Estimates for ideal, clean interfaces

Formula & Method & Remark & Result \\
\hline
Bi$_{2}$Ir$_{2}$O$_{7}$ (111) deposited on Er$_{2}$O$_{2}$Se (0001) & estimated r2SCAN+rVV10 & this method failed a lab check: work of separation & work of interfacial separation 2.2 J m⁻² \\
Pd (111) on MoO$_{2}$ (010) & estimated r2SCAN+rVV10 & this method has passed no lab check, and failed one on pairs that react & work of separation (WoS) 1.31 J m⁻² \\
cubic La (111) deposited on VTc (111) & estimated r2SCAN+rVV10 & - & work of interfacial separation 3.62 J m⁻² \\
Ca (111) deposited on AlB$_{2}$ (10$\bar{1}$2) & estimated r2SCAN+rVV10 & - & work of interfacial separation 2.47 J m⁻² \\
Pd (001) on Sc-terminated ScB$_{2}$ (11$\bar{2}$1) & estimated r2SCAN+rVV10 & this method has passed no lab check, and failed one on pairs that react & work of separation (WoS) 3.87 J m⁻² \\
TiIr$_{3}$ (110) deposited on HfRu (100) & estimated r2SCAN+rVV10 & - & work of interfacial separation 5.69 J m⁻² \\
P63/mmc Mo2GaC(0001) on Im-3m K(110) & estimated r2SCAN+rVV10 & - & work of interfacial separation 1.11 J m⁻² \\
Cu (111) deposited on InP (111)B & estimated r2SCAN+rVV10 & this method failed a lab check: work of separation & work of interfacial separation 1.95 J m⁻² \\
GdAlO$_{3}$ (001) deposited on tetragonal HfO$_{2}$ (100) & estimated r2SCAN+rVV10 & - & work of interfacial separation 2.16 J m⁻² \\
CoSn$_{2}$ (110) deposited on cubic C (111) & estimated r2SCAN+rVV10 & this method failed a lab check: work of separation & work of interfacial separation 3.12 J m⁻² \\
VRh$_{3}$ (100) deposited on rhombohedral Ga$_{2}$O$_{3}$ (10$\bar{1}$1) & estimated r2SCAN+rVV10 & this method failed a lab check: work of separation & work of interfacial separation 3.04 J m⁻² \\
P63/mmc Ti(0001) on F-43m GaSb(111)B & estimated r2SCAN+rVV10 & this method failed a lab check: work of separation & work of interfacial separation 3.01 J m⁻² \\
Pm-3m TbZn(110) on Pm-3m LaZn(110) & estimated r2SCAN+rVV10 & - & work of interfacial separation 1.98 J m⁻² \\
P63/mcm Hf5Si3(10-10) on Fm-3m LaH2(110) & estimated r2SCAN+rVV10 & - & work of interfacial separation 1.94 J m⁻² \\
Im-3m Nb(100) on Pm-3m ErMg(100) & estimated r2SCAN+rVV10 & - & work of interfacial separation 2.86 J m⁻² \\
Al(001) on ZrC(001) (rock salt structure) & estimated r2SCAN+rVV10 & this method has passed no lab check, and failed one on pairs that react & work of separation (WoS) 2.21 J m⁻² \\
Mg$_{2}$GeO$_{4}$ (111) deposited on Ca$_{2}$SnO$_{4}$ (010) & estimated r2SCAN+rVV10 & - & work of interfacial separation 2.57 J m⁻² \\
Bi (01$\bar{1}$2) deposited on ScB$_{12}$ (100) & estimated r2SCAN+rVV10 & - & work of interfacial separation 1.28 J m⁻² \\
PbCl$_{2}$ (001) deposited on PbSe (111) & estimated r2SCAN+rVV10 & - & work of interfacial separation 0.34 J m⁻² \\
R-3m BaTiF6(11-20) on P4/nmm SnO(001) & estimated r2SCAN+rVV10 & - & work of interfacial separation 0.21 J m⁻² \\
In (001) deposited on ZrSi (111) & estimated r2SCAN+rVV10 & - & work of interfacial separation 1.52 J m⁻² \\
ScVO$_{4}$ (100) deposited on BaS$_{3}$ (100) & estimated r2SCAN+rVV10 & - & work of interfacial separation 0.52 J m⁻² \\
Fm-3m Ag(110) on R32 Ni3S2(21-31) & estimated r2SCAN+rVV10 & - & work of interfacial separation 1.25 J m⁻² \\
ZrTe (10$\bar{1}$1) deposited on PbO (100) & estimated r2SCAN+rVV10 & this method failed a lab check: work of separation & work of interfacial separation 0.76 J m⁻² \\